Approximate values from a learned model for known or invented materials (not calculations)

crystal  symmetry  system  theory  result
4H-SiC(000-1) with an Au3In overlayer  -  -  ML-r2SCAN  interface energy 1.47 J/m²
CaZn2Al2Ti5Br10  P3m1  (0001) surface  ML-r2SCAN  surface energy 0.03 J/m²
triclinic CaMoO4 (calcium molybdenum oxide)  #2  (001) surface plane, from the bulk band edges  ML-r2SCAN  ionization energy 8.07 eV
Nb2CS2–monolayer GaTe interface  -  -  ML-r2SCAN+rVV10  unrelaxed work of separation 0.27 J/m²